crystal & functional & remark & unrelaxed work of separation [J/m²] \\
\hline
crystalline Si/amorphous Al$_2$O$_3$ stack & ML-DFT (r2SCAN) & a learned potential made the glass & 1.94 \\
largely disordered La3Nb on amorphous ZrO2 with 2 O/nm² between them & ML-DFT (r2SCAN) & a learned potential made the glass & 4.43 \\